Neural-network predictions for real and hypothetical materials.

| Formula | Symmetry | System | Theory | Remark | Result |
|---|---|---|---|---|---|
| rhombohedral SnPd(BO3)2 | R-3 | - | ML-DFT (r2SCAN) | - | electron effective mass 7.3 electron masses |
| amorphous SiO2/HfO2 with an oxide layer of 75% Sc and 25% Sn | - | - | ML-DFT (r2SCAN) | a learned potential made the glass; this method failed a lab check; the HfO2 is largely crystalline | threshold shift -0.148 V |
| monoclinic Na3Sc12Pt10O5 | C2/m | - | ML-DFT (r2SCAN) | - | shear modulus 40.2 GPa |
| a-Si0.66Sc0.22Y0.12OxNy (N/(N+O) = 0.06) | - | - | ML-hybrid DFT (HSE06) | a learned potential made the glass | estimated gap with tail states 5.08 eV |
| bilayer NiTe4Cl | - | - | ML-r2SCAN+rVV10 | this method failed a lab check | work of separation 0.424 J/m² |
| monoclinic Ag2CaGeSe3S | P21/c | - | ML-r2SCAN+rVV10 | - | hole mass 0.60 m_e |
| double-layer CaPS3 | - | - | ML-r2SCAN+rVV10 | this method failed a lab check | work of separation 0.203 J/m² |
| Ba2B2Te5 | Pbca | - | ML-DFT (r2SCAN) | - | estimated band gap 1.65 eV |
| orthorhombic MgTeF6 | Fdd2 | - | ML-hybrid DFT (HSE06) | - | estimated band gap 6.85 eV |
| orthorhombic TiV5 | Cmmm | - | ML-DFT (r2SCAN) | - | shear modulus 45.6 GPa |
| La4Sc | R3m | - | ML-DFT (r2SCAN) | - | estimated band gap 0.00 eV |
| rhombohedral KDyS2 (10-14)/tetragonal AlGaAs2 (100) [zincblende (110)] junction | - | - | ML-r2SCAN+rVV10 with HSE06 band edges | 4f levels left out | valence offset (film less substrate) -1.52 eV |
| double perovskite tricalcium tellurate | - | Sb substitutional on Te (Sb(Te)) | ML-DD-RSH-CAM | further charges may be stable | transition level above valence band (+1/0) 1.70 eV |
| PbMnTeO6 | P1 | - | ML-r2SCAN+U | - | bulk modulus 108 GPa |
| TiO2 (110) [P42/mnm]/rhombohedral NaHF2 (01-12) interface | - | - | ML-r2SCAN+rVV10 | this method failed a lab check | work of separation 0.59 J/m² |
| double-layer TaNi2Te2 | - | - | ML-r2SCAN+rVV10 | this method failed a lab check | work of separation 0.371 J/m² |
| In0.0625Al0.5625Ga0.375As/ZnS0.5625Te0.4375 heterojunction, strained to GaAs0.33P0.67 (110) | - | - | ML-HSE06 + SOC | this method failed a lab check | hole barrier from the first layer into the second 0.35 eV |
| Au (111)/1L-MoSSe (Se side down) contact | - | - | ML-r2SCAN+rVV10 | - | unrelaxed work of separation 0.63 J/m² |
| orthorhombic Sc3YAs4 | Cmmm | - | ML-DFT (r2SCAN) | - | shear modulus 61 GPa |
| a-As16Sb6Se70Zn8 | - | - | ML-r2SCAN with HSE06's shift | a learned potential made the glass; this method failed a lab check | estimated Tauc gap 1.42 eV |
| NaGa5S8 | P-4 | (100) surface | ML-RPBE | - | adsorption energy of H by RPBE 0.43 eV |
| orthorhombic Zr3RhIr2 | Immm | - | ML-DFT (r2SCAN) | - | bulk modulus 189 GPa |
| monoclinic CaTcO4Cl | C2/m | - | ML-DFT (r2SCAN) | - | hole mass 7.1 m_e |
| interface between BeCu and In2AsP (001) | - | - | ML-DFT (r2SCAN) | - | interface energy 1.11 J/m² |